Li3Ag3Sn2 (R3m), (10-11) surface / ML-RPBE / RPBE adsorption energy of OH -0.90 eV
melt-quenched amorphous Si35.9Ca8.4O6.7N49 / ML-r²SCAN with HSE06's shift (remark: a learned potential made the glass; this method failed a lab check) / estimated band gap energy by the Tauc method 4.55 eV
Li3Ca2Be2Al3S10 (P21) / ML-r²SCAN / ε_∞ (r2SCAN) 4.34
intermetallic Nb5Rh4Zn (P4/mmm) / ML-r²SCAN / free-carrier plasma frequency 6.08 eV
ordered Ga0.5Al0.5Sb (Pmn21), (210) facet / ML-r²SCAN+rVV10 / surface energy per unit area 0.68 J/m2
AlAs0.75Sb0.25/Ge on GaAs(001) / ML-HSE06 + SOC (remark: this method failed a lab check) / VBO (first layer − the second layer) -0.74 eV
ML SnSe2 on a Rh(100) electrode / ML-r²SCAN+rVV10 / unrelaxed work of separation W_sep 5.18 J/m2
amorphous Ge12Sb9S48Te31 / an ML model of a learned potential / density 4.04 g/cm3
melt-quenched amorphous Al23Si18.1O35.3N23.6 / an ML model of a learned potential / density 2.86 g/cm3
amorphous Si63B20Ba17 oxynitride with 36% N / ML-r²SCAN+rVV10 (remark: a learned potential made the glass) / elastic modulus 77 GPa
Sr2Mn3O8 (R-3m), (0001) surface / ML-r²SCAN+rVV10 / E_vac − E_VBM 2.32 eV
melt-quenched amorphous Al18.6Sr12.1Si9.7O59.5 / ML-HSE06 (remark: a learned potential made the glass) / estimated band gap including tail states 5.19 eV
CaSnTe2 (calcium tin telluride) (C2/m) / ML-r²SCAN and r²SCAN+rVV10 / electronic contribution to the dielectric constant 13.6
ScAl3N4(010) (Cm) [wurtzite (11-20)] on PdSe2(001) (Pbca) / ML-r²SCAN+rVV10 with HSE06 band edges / VBO (film − the substrate) -1.38 eV
Bi2GaAlO6 (bismuth gallium aluminum oxide) (P21/c) / ML-HSE06 / static dielectric constant ε_0 70
Zn7Be7Se10S4 (P3) / ML-HSE06 / estimated VBM–CBM gap 3.69 eV
YRuSb (yttrium ruthenium antimonide) (Pnma) / ML-r²SCAN / free-carrier plasma frequency 2.36 eV
Al11Y5O24 (C2) / ML-r²SCAN / bulk modulus K 170 GPa
MgAl2SiAs4 (Cmcm), temperature: 300 / ML-r²SCAN+rVV10 / isotopically pure average lattice thermal conductivity at room temperature (r2SCAN, BTE) 11.6 W/(m K)
Hg2ZnS3 (Cmc21), interstitial H / ML-HSE06 (remark: further charges may be stable) / (0/1+) CTL above the VBM 1.28 eV
CsSi3BP4 (Pbcm) / ML-HSE06 / estimated VBM–CBM gap 2.05 eV
BaSrAlTaO6 (Pca21) / ML-r²SCAN (remark: without LO-TO splitting) / top zone-centre optical mode 865 cm-1
Ir2P/GaN(000-1) interface / ML-r²SCAN / interfacial energy σ 1.48 J/m2
melt-quenched amorphous Ga18.6In14.4Sn5.8O61.2 / ML-r²SCAN+rVV10 (remark: a learned potential made the glass) / elastic modulus 117 GPa
ML WS2 on a ZrSiS electrode / ML-r²SCAN+rVV10 with HSE06 band edges (remark: this method failed a lab check) / Φ_Bn 1.09 eV
HfSiO4 with a Be3Co metal gate / ML-r²SCAN (remark: a learned potential made the glass; this method failed a lab check) / effective work function (EWF) 3.95 eV
amorphous Si92O8 at 2.268 g/cm³ / ML-r²SCAN+rVV10 (remark: a learned potential made the glass) / elastic modulus 110 GPa
La6CO2N3 (P21/m) / ML-r²SCAN+rVV10 / modulus of rigidity (G) 63 GPa
Nd4SiO8 (Pnma), Ni interstitial defect (Ni_i), in the growth regime where the defect forms most readily / ML-r²SCAN with HSE06 band edges (remark: further charges may be stable) / formation energy (E_F = E_g/2) 2.45 eV
intermetallic TaTi4NbPd6 (P4/mmm) / ML-r²SCAN / estimated VBM–CBM gap 0.00 eV
Ge2TaPSe4 (P-6m2) / ML-HSE06 / estimated VBM–CBM gap 0.00 eV
K2NaAgF6 (Fm-3m) / ML-r²SCAN / estimated VBM–CBM gap 1.36 eV